Estimates, from a fitted model

Each compound, then its ML-estimated elastic constant C13 [GPa]
Mg₂Tl₂Co: 41
Li2PtN2O8: 29